Neural-network predictions for real and hypothetical materials (not first-principles results):

Hg2 Mg2 S3 Te1 (C2) by ML-r2SCAN+rVV10 → average LTC at 300 K excluding isotope scattering, from r2SCAN Boltzmann transport calculations 0.81 W/(m·K)
As1 La4 O1 P2 (Cmcm) by ML-r²SCAN → estimated band gap 0.00 eV
Ni$_2$B/GaAs (001) contact by ML-r2SCAN with HSE06 band edges (remark: this method failed a lab check) → electron injection barrier 0.70 eV
sodium gallium iodide (NaGa$_2$I$_3$) (I4/mmm) by ML-HSE06 → estimated band gap 2.16 eV